ML estimates for possibly hypothetical materials

cubic NaBi₃S₄ (Pm3̄m, cubic) by ML-hybrid DFT (HSE06) -> estimated band gap 0.0 eV
AgMg2GaS4 (I-42m), (102) surface, from the bulk band edges by ML-hybrid DFT (HSE06) -> ionization energy 6.8 eV
hexagonal Pt₂Si₃(0001)/rhombohedral MgAl₂Se₄(0001) stack by ML-r2SCAN+rVV10 with HSE06 band edges (remark: this method failed a lab check) -> electron barrier 0.4 eV
monoclinic Hf₂V₂C₃ (C2/m, monoclinic), (401) surface plane by ML-DFT (r2SCAN) -> surface energy 2.4 J/m²
trigonal Cs₃RbK₂As₂ (P3m1, trigonal) by ML-r2SCAN+rVV10 -> estimated band gap 0.4 eV
monoclinic BaCuSiTe₃ (Pc, monoclinic) by ML-DFT (r2SCAN) -> electronic permittivity by r2SCAN 7.6
Sr7LiSiGe2N9 (Cc) by ML-DFT (r2SCAN) -> hole mass 4 m_e
monolayer GaTe on W(100) by ML-r2SCAN+rVV10 -> unrelaxed work of separation 3.9 J/m²